- glassy 77.8SiO2·8.1Y2O3·14.1CaO: ML-r2SCAN+rVV10 (remark: a learned potential made the glass) E-modulus 72 GPa
- amorphous Hf0.96Pd0.04 (mass density 2.479 g cm⁻³): ML-r2SCAN+rVV10 (remark: a learned potential made the glass) formation energy 0.21 eV atom⁻¹
- BeGaAlSiN4 [No. 8]: ML-HSE06 hybrid DFT estimated band-gap energy 5.49 eV
- BaZn3Hf4O12 [R-3m]: ML-r2SCAN meta-GGA incompressibility 182 GPa
- Ni3Ta [No. 63]: ML-r2SCAN meta-GGA ΔHf -0.30 eV atom⁻¹
- AgTa2Al [No. 51]: ML-r2SCAN meta-GGA rigidity modulus 51 GPa
- LiF(100)/Si2CN4(100) junction: ML-r2SCAN+rVV10 with HSE06 band edges ΔEv (film relative to the substrate) -3.47 eV
- HgTe3H7S2 [No. 2]: ML-r2SCAN+rVV10 hole effective mass 1.03 m_0
- SnO(001)/PrBr3(10-10) junction: ML-r2SCAN+rVV10 with HSE06 band edges (remark: 4f levels left out) ΔEv (film relative to the substrate) 3.42 eV
- amorphous Bi0.67Ti0.33O1.67: ML-r2SCAN+rVV10 (remark: a learned potential made the glass) E-modulus 62 GPa
- SrZnTa4O12 [No. 65]: ML-HSE06 hybrid DFT estimated band-gap energy 3.97 eV
- amorphous As0.38S0.3Si0.16Ge0.16: ML-r2SCAN+D3 (remark: a learned potential made the glass) formation energy -0.16 eV atom⁻¹
- SrAg2GaSn [P-3m1]: ML-r2SCAN meta-GGA incompressibility 54 GPa
- CaMoO4 [I41/a], interstitial H: ML-DD-RSH-CAM (remark: further charges may be stable) (0/+) thermodynamic transition level above the valence band edge 4.40 eV
- Hf7Ti16InFe8 [P3m1]: ML-r2SCAN meta-GGA Drude plasma frequency 1.69 eV
- RbYHgSe3 [Cmcm], neutral Se vacancy, Se-rich: ML-r2SCAN+rVV10 defect formation energy 1.67 eV
- Cu4RhCl5 [No. 12]: ML-r2SCAN+rVV10 electron effective mass m* 1.59 m_0
- Pb3InAl4O14 [No. 5], V_O[0], O-rich limit: ML-r2SCAN meta-GGA defect formation energy 0.23 eV
- La2Cd2In2Se4S5 [No. 9]: ML-r2SCAN and r2SCAN+rVV10 electronic part of the relative permittivity (εel) 7.03
- Ba4PbCl10 [R-3m]: ML-optB86b-vdW ΔHf -2.52 eV atom⁻¹
- amorphous Sr0.48Si0.39Sc0.13O1.46: ML-r2SCAN meta-GGA (remark: a learned potential made the glass) formation energy -3.25 eV atom⁻¹
- Sr2Au3 [R-3m], (01-18) surface: ML-r2SCAN meta-GGA energy of adsorption of NH3 (r²SCAN meta-GGA) -0.74 eV
- Tm3Al5O12 [No. 6]: ML-r2SCAN meta-GGA static dielectric constant ε0 12.3
- AlSiP [No. 156], Se_P: ML-r2SCAN with HSE06 band edges (remark: further charges may be stable) (−/0) thermodynamic transition level above the valence band edge 1.93 eV